ML estimates for real and hypothetical materials:

1. CoPtGa₂O₆ [R3]: ML-r²SCAN+U+rVV10 and HSE06 electronic permittivity 5.21
2. amorphous SiO2/HfO2 with an oxide layer of 50% Ga and 50% Ti: ML-r²SCAN (remark: a learned potential made the glass; this method failed a lab check; the HfO2 is largely crystalline) threshold shift 0.046 V
3. Y₂SiN [P6₃/mmc], (10-12) facet: ML-r²SCAN work function 2.77 eV
4. CaFe2F8 [C2]: ML-r²SCAN+U and HSE06 static dielectric constant 7.1